Properties predicted by machine learning for possibly hypothetical materials (not simulated directly):

[ML-r2SCAN meta-GGA] NbZn3 on diamond(001): γ_int = 4.17 J/m^2
[ML-r2SCAN meta-GGA] AlP(001) covered by PdAs2: γ_int = 1.02 J/m^2